compound, space group, case, functional, remark, result
CsGa(SO4)2, C2/c, -, ML-r²SCAN+rVV10, -, predicted energy gap 5.67 eV
amorphous Si54Y25Ta21 oxynitride with 15% N, -, -, ML-r²SCAN with HSE06's shift, a learned potential made the glass; this method failed a lab check, predicted Tauc gap 4.43 eV
CdMgSi2As4, No. 82, -, ML-HSEsol, -, static k value 11.5
amorphous W6As38Te33S23, -, -, ML-r2SCAN meta-GGA, a learned potential made the glass, static dielectric constant ε_0 18.0
Al2Sc4O9, No. 3, -, ML-r2SCAN meta-GGA, -, G-modulus 95 GPa
Imma Zn2SnO4(001) [spinel (100)] on Ima2 Ca2Al2O5(010), -, -, ML-r²SCAN+rVV10, this method failed a lab check, W_sep 1.94 J/m^2
amorphous Ga17Ge10Sb9Se64, -, -, an ML model of a learned potential, -, specific mass 4.59 g/cm^3
SrLaN3, No. 12, -, ML-r2SCAN meta-GGA, -, hole mass 1.47 m₀
silicon(IV) sulfide (SiS2), No. 14, Ni_Si, ML-r²SCAN+rVV10 with HSE06 band edges, further charges may be stable, charge-state transition level (+1/0) referenced to the VBM 0.56 eV
BaZrO3/Sr0.5Pb0.5Zr0.75Sn0.25O3 on SrZrO3(001), -, -, an ML model of a dielectric-dependent hybrid + SOC, this method failed a lab check, valence-band offset (first layer minus the second layer) -1.04 eV
monolayer GaS on VSe2, -, -, ML-r²SCAN+rVV10 with HSE06 band edges, this method failed a lab check, barrier height Φ_Bn 1.58 eV
"tetragonal InGaAs2(100) [zincblende (110)] with a tetragonal BiOCl(001) overlayer, lattice match 2", -, -, ML-r²SCAN+rVV10 with HSE06 band edges, -, valence-band offset (film minus the substrate) -3.32 eV